{"formula": "Si₄Te₃Mo₃O₂₆", "sg": "Pbcn", "xc": "ML-r2SCAN+U", "static k value": 8.1}
{"formula": "Ca(111) on SiO2(001) (α-cristobalite structure)", "xc": "ML-r2SCAN+rVV10", "remark": "this method failed a lab check", "interface separation energy [J/m2]": 2.65}
{"formula": "Tm–SiGe(110) interface", "xc": "ML-DFT-r2SCAN", "interfacial energy σ [J/m2]": -2.50}
{"formula": "zinc (Zn)", "sg": "Cmce", "case": "Te at infinite dilution", "xc": "ML-r2SCAN+rVV10", "solution enthalpy referenced to the pure solute element [eV]": 0.91}
{"formula": "Ti3AlIr2O7", "sg": "C2/c", "case": "(023) surface", "xc": "ML-DFT-r2SCAN", "adsorption energy E_ads of O at the r2SCAN level [eV]": -0.54}
{"formula": "Ni(111)/MgCO₃(101̄4)", "xc": "ML-r2SCAN+rVV10 with HSE06 band edges", "Schottky barrier to the conduction band [eV]": 2.74}
{"formula": "AuPt₂Os₃Ti₄La₉", "sg": "Cmmm", "xc": "ML-DFT-r2SCAN", "E_f [eV per atom]": -0.47}
{"formula": "Zn₂Cd₂HgSe₅", "sg": "I4̄m2", "case": "temperature: 300", "xc": "ML-r2SCAN+D4", "isotope-pure κph at T = 300 K, averaged over directions (BTE, r2SCAN) [W m-1 K-1]": 1.37}
{"formula": "Y3Ni2Al2", "sg": "C2/m", "xc": "ML-DFT-r2SCAN", "bulk modulus [GPa]": 78}
{"formula": "Ga₂AgTm(201)", "sg": "C2", "xc": "ML-RPBE", "energy of oxygen adsorption with the revised Perdew–Burke–Ernzerhof (RPBE) functional [eV]": -1.52}
{"formula": "Cd₂TiW(100)", "sg": "Cmcm", "xc": "ML-DFT-r2SCAN", "electron work function [eV]": 3.96}
{"formula": "TmLuCl6", "sg": "R-3", "case": "(01-12) surface", "xc": "ML-r2SCAN+rVV10", "remark": "4f levels left out", "VBM depth below vacuum [eV]": 8.43}
{"formula": "amorphous Sb26In14Te60", "xc": "ML-r2SCAN+rVV10", "remark": "a learned potential made the glass", "material density [g/cm³]": 5.83}
{"formula": "Cs4Li3TaAs4", "sg": "I-42m", "xc": "ML-DFT-HSE06", "estimated VBM–CBM gap [eV]": 1.80}
{"formula": "Ba₀.₆Ta₀.₂₈Si₀.₀₉Nb₀.₀₃O₁.₅₅₅ glass", "xc": "ML-r2SCAN with HSE06's shift", "remark": "a learned potential made the glass; this method failed a lab check", "estimated Tauc gap [eV]": 5.09}
{"formula": "BiLaCaCoO₆", "sg": "P2₁", "xc": "ML-r2SCANh", "optical permittivity ε_opt": 5.79}